# Output of a DFT surrogate for possibly hypothetical materials

When amorphous Sb46Se30Te24 is calculated with ML-r2SCAN+rVV10 (remark: a learned potential made the glass), the mass per unit volume is 5.61 g/cc.